orthorhombic K₃Rb₇NbAs₁₀ (Pmn2₁, No. 31), substitutional Sb impurity at the Rb site / ML-DD-RSH-CAM (remark: further charges may be stable) / transition level above valence band (0/-1): 1.6 eV
orthorhombic Ca₃F₄Au₃ (Cmce, No. 64) / ML-DFT (r2SCAN) / estimated band gap: 0.0 eV
orthorhombic WCoNiRu (Pmmm, No. 47) / ML-DFT (r2SCAN) / formation energy: 0.1 eV per atom
C2/m AlNbO4(20-1) on F-43m CdTe(100) / ML-r²SCAN+rVV10 (remark: this method failed a lab check) / work of separation: 0.5 J/m²